ML-r²SCAN+U+rVV10 gives KFe(SeO3)2 [P-3m1] a C12 of 52 GPa.
ML-r2SCAN meta-GGA gives Hf3AgZn2 [P4/mmm] an interband ε_2 at 5 eV of 7.0.
ML-r²SCAN+rVV10 gives In3V4 [P-43m] a localised surface plasmon Q factor (−ε_1/ε_2) for 633 nm light of 0.0.
ML-r2SCAN meta-GGA predicts that EuPd6S8 [R-3] has a Pugh's ductility index (B/G) of 3.0.
ML-r2SCAN meta-GGA predicts that Ca2Ir3GaP4 [P-4m2] has a dip reflectivity R_dip of 34 %.
ML-r²SCAN + spin-orbit coupling gives CaSb2F8 [C2/m] a r2SCAN+SOC band gap of 4.9 eV.
ML-r2SCAN meta-GGA predicts that PdAgSn [F-43m] has a light transmittance τ_v of a 10 nm layer of 67 %.
ML-r2SCAN meta-GGA gives Sr4Zn3GaH4 [Pm] a mass density of 4.1 g/cm^3.
ML-r²SCAN+rVV10 gives barium orthogermanate (Ba2GeO4) [I4/mmm] a predicted smallest direct gap of 3.3 eV.
ML-r2SCAN meta-GGA gives Y3Zr2Al10Sb5 [Pm] a light transmittance τ_v of a 10 nm layer of 17 %.
ML-r²SCAN+rVV10 gives Sr2Zn2Sn3 [C2/m] a Pugh's ductility index (B/G) of 1.7.
ML-r²SCAN+rVV10 with HSE06 band edges gives P63/mmc Sr(0001) on Cmce Ba2PdF6(111), fit 2 (remark: this method failed a lab check) a Schottky barrier to the valence band of 3.5 eV.
ML-HSE06 hybrid DFT gives Ca2NiO4 [Imma] a below-bandgap Fresnel reflectance of 0.15.
ML-r²SCAN+rVV10 gives C17H16INO2 [P21] a conduction-band density-of-states effective mass of 7 m₀.
ML-r2SCAN meta-GGA gives Ba6Hf3ReTc2N15 [C2221] (absolute temperature 300 K) a lattice thermal diffusivity (D_lat) of 1.0 mm²/s.
ML-r²SCAN shifted to the HSE06 gap + spin-orbit coupling predicts that LiPaN2 [R-3m] has an absorption threshold for vertical transitions at α = 1 μm⁻¹ of 3.2 eV.
ML-r2SCAN meta-GGA predicts that Sr2Al2Rh [I-4m2] has a lowest plasmon energy of 11 eV.
ML-r2SCAN meta-GGA gives PuZn2 [Fd-3m] a current spin polarisation P of -24 %.
ML-HSE06 hybrid DFT gives KRbGa2O2 [Ama2] a predicted fundamental gap including spin–orbit effects of 1.6 eV.
ML-r2SCAN meta-GGA predicts that W2Ru4Al3 [P-3m1] has a wavelength of the dip in R(λ) of 554 nm.
ML-r2SCAN meta-GGA predicts that Fr6Tl3Ga4PtO2 [R3m] has a density of states at the Fermi energy of 0.23 per eV per atom.
ML-r2SCAN meta-GGA predicts that Na2Ac2B2TeO10 [C2/c] has a vibrational frequency with the highest IR intensity of 1262 cm-1.
ML-r²SCAN + spin-orbit coupling predicts that LaInSe3 [Pnma] has a spin-splitting coefficient α_VB of 0.000 eV Å.
ML-r²SCAN + spin-orbit coupling predicts that SrMg3SiN4 [Pm] has a spin-splitting coefficient α_VB of 0.083 eV Å.